Machine-learning estimates, not calculations

formula, system, functional, binding energy (positive if they attract) (Zn_Si(-2) + N_i(0) → Zn_Si–N_i(-2)) [eV]
low quartz (silica), defect pair of N at an interstitial site and a Zn-for-Si substitution (N_i–Zn_Si), surrogate HSE06 hybrid DFT, 0.28